Estimates, from a fitted model

compound | ML-estimated maximum zone-centre phonon frequency [cm⁻¹]
BrF<sub>6</sub>Na [R-3, rhombohedral]: 592
NaBi(SbSe<sub>3</sub>)<sub>2</sub>: 222
Mg<sub>15</sub>Zn<sub>4</sub>WO<sub>22</sub>: 679
Li<sub>0.92</sub>Pt<sub>0.08</sub>Ga: 403
TiO<sub>12</sub>: 1425
Rb<sub>0.6</sub>Li<sub>2.4</sub>NbO<sub>8</sub>: 893
CdFRbS<sub>3</sub>Si: 655
K<sub>2</sub>Y<sub>2</sub>Ti<sub>3</sub>O<sub>10</sub>: 847
Hf<sub>3</sub>Mg<sub>3</sub>SN<sub>8</sub>: 842
YOI [Pmmn]: 528
Tl<sub>4</sub>S<sub>12</sub>Sb<sub>7</sub> [C2/m, monoclinic]: 311
Ag<sub>2</sub>Cd<sub>2</sub>S<sub>3</sub>O<sub>12</sub>: 1159
MnZn<sub>3</sub>Se<sub>4</sub>: 234
MgMn<sub>2</sub>O<sub>5</sub>: 693
As<sub>1.3</sub>Sb<sub>0.7</sub>O<sub>3</sub>: 811
Ba3Cu8Ge4S15: 405
CsB3: 1354
Ti<sub>2</sub>H<sub>2</sub>O<sub>3</sub>: 1545
Ce<sub>0.3</sub>O<sub>1.75</sub>Y<sub>0.7</sub>: 664
Lu<sub>9</sub>P<sub>5</sub>O<sub>5</sub>: 471
Al0.7Ga0.3S3Yb: 456
Rb<sub>4</sub>Zn<sub>8</sub>S<sub>5</sub>Cl<sub>10</sub>: 395
magnesium selenate: 976
YO3: 971